Neural-network predictions for materials that may not exist (not first-principles results)

Calculations on Al_Ca in triclinic Ca2ZnAsP [P1, #1] (at the defect's most favorable μ limit) with ML-r²SCAN with HSE06 band edges (remark: further charges may be stable) yield a defect formation energy at mid-gap of 1.45 eV.

With ML-r²SCAN with HSE06 band edges, we obtain for S_Sb in rhombohedral lithium hexafluoroantimonate(V) (LiSbF6) [R-3, #148] (at the defect's most favorable μ limit) (remark: further charges may be stable) a defect formation energy at mid-gap of 0.69 eV.

Calculations on Mg_Ba in monoclinic Ba3Al8SnTe16 [C2, #5] (at the defect's most favorable μ limit) with ML-r²SCAN with HSE06 band edges (remark: further charges may be stable) yield a defect formation energy at mid-gap of 0.73 eV.

With ML-r²SCAN with HSE06 band edges, we obtain for Ti_i in cubic strontium titanium oxide (SrTiO3) [Pm-3m, #221] (at the defect's most favorable μ limit) (remark: further charges may be stable) a defect formation energy at mid-gap of -1.58 eV.